Estimates for ideal, clean interfaces

## P6/mmm NdGa2(10-12) on I-42d CuInSe2(110)
surrogate r2SCAN+rVV10 results
remark: this method failed a lab check: work of separation
interfacial work of separation: 1.69 J/m^2

## cubic ScS (100)/WC-type MoP (10-10) junction
surrogate r2SCAN+rVV10 results
interfacial work of separation: 2.27 J/m^2

## cubic ScSb (100)/cubic MgSe2 (100) junction
surrogate r2SCAN+rVV10 results
remark: this method failed a lab check: work of separation
interfacial work of separation: 0.48 J/m^2

## cubic antiperovskite Ca3PN (100)/cubic BaS (100) junction
surrogate r2SCAN+rVV10 results
interfacial work of separation: 0.81 J/m^2

## fcc Ag (111)/orthorhombic Hf3AlN (010) junction
surrogate r2SCAN+rVV10 results
interfacial work of separation: 3.06 J/m^2

## P41212 Ti5Si4(100) on P63/mmc Zr(10-11)
surrogate r2SCAN+rVV10 results
interfacial work of separation: 4.17 J/m^2

## orthorhombic CoB (210)/L12 CuAu3 (100) junction
surrogate r2SCAN+rVV10 results
interfacial work of separation: 3.32 J/m^2

## Pm-3m YbHg(100) on P-3m1 TiSe2(0001)
surrogate r2SCAN+rVV10 results
interfacial work of separation: 2.32 J/m^2

## cubic TiW (100) [bcc (100)]/B2 YAg (111) junction
surrogate r2SCAN+rVV10 results
interfacial work of separation: 2.65 J/m^2

## tetragonal CuAu (001)/tetragonal WSi2 (101) junction
surrogate r2SCAN+rVV10 results
interfacial work of separation: 3.54 J/m^2

## film of Pb (001) on rutile-structured MgF2 (101)
surrogate r2SCAN+rVV10 results
remark: this method failed a lab check: a work of adhesion's change between two substrates
interfacial work of separation: 0.29 J/m^2

## P-3m1 Sc2C(0001) on R-3m B(10-11)
surrogate r2SCAN+rVV10 results
remark: this method failed a lab check: work of separation
interfacial work of separation: 4 J/m^2

## hexagonal Ti (0001)/α-Ti3SiC2 (0001) junction
surrogate r2SCAN+rVV10 results
interfacial work of separation: 5.52 J/m^2

## tetragonal Ba2Nb5O9 (001)/NaCl-type ThGe (100) junction
surrogate r2SCAN+rVV10 results
interfacial work of separation: 2.05 J/m^2

## tetragonal CoPt (001)/cubic CoSi (100) junction
surrogate r2SCAN+rVV10 results
interfacial work of separation: 3.8 J/m^2

## β-BaCu4S3 (010)/cubic NaCl (100) junction
surrogate r2SCAN+rVV10 results
interfacial work of separation: 0.38 J/m^2